{"formula": "Sn₃Bi₂As₆", "sg": "R-3m", "case": "vacancy-mediated arsenic self-diffusion, path: the easiest", "xc": "ML-r2SCAN+rVV10 on a learned potential's paths", "migration barrier [eV]": 0.83}
{"formula": "Na₃TaTeSe₃", "sg": "R3m", "case": "vacancy-mediated sodium self-diffusion, ion charge: 1, path: the easiest", "xc": "ML-HSE06 on a learned potential's paths", "migration barrier [eV]": 0.27}
{"formula": "Zn₃ZrS₅", "sg": "C2/m", "case": "vacancy-mediated sulfur self-diffusion, ion charge: 2, path: the easiest", "xc": "ML-r2SCAN+rVV10 on a learned potential's paths", "migration barrier [eV]": 1.16}
{"formula": "YMg₂P", "sg": "Pnma", "case": "Mgᵢ migration, path: the easiest", "xc": "ML-r2SCAN on a learned potential's paths", "migration barrier [eV]": 0.24}